Surrogate-model predictions

[ML-r²SCAN+rVV10] HfW2(100) (Fd-3m) on a Ta2C(0001) (P-3m1) substrate: ideal work of separation = 5.14 J/m²